Machine-learning estimates, not calculations

Crystal & System & Functional & Remark & Result \\
\hline
monoclinic ZrO2 & first-neighbour pair formed by the N_i defect and a vacant O site & ML-HSE06 & shallow levels aren't counted & transition level for +3/+1 relative to the VBM 1.78 eV \\
β-Ga2O3 & complex of substitutional Mn on the Ga site and Ti occupying one Ga site at nearest-neighbour separation & estimated HSE06 & shallow levels aren't counted & +1/0 level, VBM-referenced 2.32 eV \\
wurtzite AlN & As on N's site next to Y on Al's site & ML-estimated HSE06 & shallow levels aren't counted & ε(+3/+2) − E_V 0.63 eV \\
monoclinic HfO2 & nearest-neighbour pair of substitutional Li on the Hf site and the O vacancy & estimated HSE06 & shallow levels aren't counted & ε(-2/-3) − E_V 5.26 eV \\